Predictions of a model fitted to DFT for possibly hypothetical materials (not first-principles results)

| Formula | Symmetry | Theory | DOS effective mass m*_DOS (holes) [m_e] |
|---|---|---|---|
| SrFeB3O7 | Cmme | ML-r²SCAN | 5.9 |
| SrCa3O4 | #221 | ML-r²SCAN | 3.77 |